Surrogate-model predictions

We ran ML-estimated r2SCAN+rVV10 on the GaSb (100) [F-43m]/BeSe (110) [F-43m] interface and found that its work of separation per unit area is 0.27 J m⁻².
We ran ML-estimated r2SCAN+rVV10 on the ScNi2 (111) [Fd-3m]/LaCuOSe (102) [P4/nmm] interface (remark: this method failed a lab check: work of separation) and found that its work of separation per unit area is 1.59 J m⁻².
When the MnAl (001) [P4/mmm]/Y2Si2O7 (110) [C2/m] interface is calculated with ML-estimated r2SCAN+rVV10 (remark: this method failed a lab check: work of separation), the work of separation per unit area is 1.23 J m⁻².
We ran ML-estimated r2SCAN+rVV10 on the LaSn3 (110) [Pm-3m]/AgInSe2 (110) [I-42d] interface (remark: this method failed a lab check: work of separation) and found that its work of separation per unit area is 1.02 J m⁻².
When the LaCuO3 (01-12) [R-3c]/VIr3 (100) [Pm-3m] interface is calculated with ML-estimated r2SCAN+rVV10, the work of separation per unit area is 5.75 J m⁻².
We ran ML-estimated r2SCAN+rVV10 on the ScNiBi (110) [F-43m]/CuRhO2 (10-14) [R-3m] interface and found that its work of separation per unit area is 2.76 J m⁻².
When the WP2 (010) [Cmc21]/Ta5B6 (010) [Cmmm] interface is calculated with ML-estimated r2SCAN+rVV10, the work of separation per unit area is 2.82 J m⁻².
We ran ML-estimated r2SCAN+rVV10 on the TmMg (100) [Pm-3m]/ZnAl2O4 (100) [Fd-3m] interface (remark: this method failed a lab check: work of separation) and found that its work of separation per unit area is 3.82 J m⁻².